These calculated values have been blurred a little, so none is exact.

Density functional theory with approximate HSE06+SOC puts the electron barrier from In0.25Ga0.75P into Al0.8125Ga0.1875As0.3125P0.6875 for the junction between In0.25Ga0.75P and Al0.8125Ga0.1875As0.3125P0.6875, coherently strained to (001)-oriented AlAs0.6875P0.3125 at about -0.39 eV.
Question: For In0.8125Ga0.1875As/AlAs0.4375Sb0.5625 on InP(110), what is the electron barrier from In0.8125Ga0.1875As into AlAs0.4375Sb0.5625 in approximate HSE06+SOC? Answer: about 0.9 eV.
Here the electron barrier from In0.125Al0.8125Ga0.0625Sb into Al0.1875Ga0.8125Sb for the junction between In0.125Al0.8125Ga0.0625Sb and Al0.1875Ga0.8125Sb, coherently strained to (001)-oriented GaSb is given by approximate HSE06+SOC as -0.35 eV.
Q: What is the approximate HSE06+SOC electron barrier from In0.375Ga0.625As0.9375Sb0.0625 into In0.5625Ga0.4375As for the junction between In0.375Ga0.625As0.9375Sb0.0625 and In0.5625Ga0.4375As, coherently strained to (110)-oriented InP? A: 0.13 eV.
Applied to the junction between In0.8125Al0.1875P and In0.875Ga0.125P, coherently strained to (001)-oriented InP, approximate HSE06+SOC gives the electron barrier from In0.8125Al0.1875P into In0.875Ga0.125P as about -0.47 eV.
In this work, the electron barrier from InP into In0.8125Al0.1875As0.875P0.125 for the junction between InP and In0.8125Al0.1875As0.875P0.125, coherently strained to (001)-oriented InP at the approximate HSE06+SOC level is 0.0 eV.
